# ML estimates for possibly hypothetical materials (not simulated directly)

## In$_{0.8125}$Ga$_{0.1875}$As/In$_{0.4375}$Al$_{0.5625}$As$_{0.4375}$P$_{0.5625}$ heterostructure, coherently strained to (001)-oriented In$_{0.75}$Al$_{0.25}$As
ML-HSE06 + spin-orbit coupling results
remark: this method failed a lab check
band offset VBM(first layer) − VBM(second layer): 0.34 eV

## CsCdP in Cmcm, neutral Cs vacancy, Cs-rich
ML-r2SCAN meta-GGA results
E$_{form}$: 2.26 eV

## Hf5Ge3 on AlAs(001)
ML-r2SCAN meta-GGA results
interface energy: 0.64 J/m^2

## monoclinic Sr$_{2}$YRhO$_{6}$ in P2$_{1}$/c, neutral O vacancy ($\mathrm{V_{O}}$), μ_O at the O-rich limit
ML-r2SCAN meta-GGA results
E$_{form}$: 2.84 eV

## monoclinic manganese monouranate in C2/c
ML-r2SCAN+U results
remark: without LO-TO splitting
highest-frequency Γ mode without LO–TO splitting: 714 cm^-1

## cubic TiMg$_{2}$O$_{4}$ in Fd$\bar{3}$m, (100) surface, from the bulk band edges
ML-HSE06 hybrid DFT results
VBM depth below vacuum: 9.45 eV

## tetragonal Lu$_{2}$Se$_{2}$O$_{7}$ in I4$_{1}$/a, interchange of one Lu atom and one Se atom, charge: 0
ML-r2SCAN+U results
energy cost of swapping two nearby atoms: 2.82 eV

## rhombohedral Rb$_{4}$As$_{2}$H$_{24}$IN$_{6}$Cl$_{3}$ in R$\bar{3}$
ML-r2SCAN+rVV10 results
hole effective mass m$_{p}$*: 10.8 m₀

## single-layer BiOI on a ZrC (100) electrode
ML-r2SCAN+rVV10 with HSE06 band edges results
remark: this method failed a lab check
Schottky barrier to the conduction band: -0.48 eV

## orthorhombic RhZr$_{3}$PdNi$_{2}$Ga$_{2}$ in Amm2, (010) surface
ML-r2SCAN meta-GGA results
workfunction: 4.08 eV

## rhombohedral Sr$_{2}$Pd$_{6}$SiIn in R$\bar{3}$m
ML-r2SCAN meta-GGA results
shear modulus μ: 26.2 GPa

## AlMn–a-ZrO$_{2}$ interface
ML-r2SCAN meta-GGA results
remark: a learned potential made the glass; this method failed a lab check
WF_eff: 3.69 eV

## KAuH3 in I4/mmm
ML-r2SCAN meta-GGA results
electronic contribution to the dielectric constant: 5.62

## C2/m CuAl(001) on R-3c AlF3(11-20)
ML-r2SCAN+rVV10 results
remark: this method failed a lab check
work of separation: 0.61 J/m^2

## Y6Zn9Cu2Ag3 in P42/mnm, (212) surface
ML-r2SCAN meta-GGA results
workfunction: 3.58 eV

## cubic NbCr$_{2}$ in Fd$\bar{3}$m
ML-r2SCAN meta-GGA results
shear modulus μ: 66 GPa

## amorphous Si49Ba41B10 oxide
ML-r2SCAN+rVV10 results
remark: a learned potential made the glass
formation energy per atom (E$_{form}$): -3.11 eV/atom

## hexagonal niobium(II) sulfide in P6$_{3}$/mmc
ML-r2SCAN meta-GGA results
α$_{V}$/3 at 300 K: 9.4 ppm/°C

## orthorhombic strontium yttrate in Cmcm, Al dopant on an Y site ($\mathrm{Al_{Y}}$)
ML-HSE06 hybrid DFT results
remark: further charges may be stable
transition level ε(+/0) measured from the VBM: 0.91 eV

## non-crystalline Si$_{0.68}$Mg$_{0.32}$O$_{0.738}$N$_{0.628}$
ML-r2SCAN+rVV10 results
remark: a learned potential made the glass
Young's modulus E: 150 GPa

## orthorhombic LaInPt in Pnma
ML-r2SCAN, from the Fermi surface results
average unscreened plasma frequency: 3.01 eV

## orthorhombic HfGeTe$_{4}$ (010)/monoclinic Nb$_{2}$O$_{5}$ (111) junction
ML-r2SCAN+rVV10 results
remark: this method failed a lab check
work of separation: 0.30 J/m^2

## orthorhombic Cu$_{2}$Hg in Pnma
ML-r2SCAN+rVV10 results
bulk modulus B: 121 GPa

## monoclinic Li$_{2}$CdSiSe$_{2}$O$_{2}$ in C2, (100) surface
an ML model of the study of adsorption in HSE06 (starting from r2SCAN's structures) results
hydrogen adsorption energy calculated with the HSE06 hybrid functional: 1.22 eV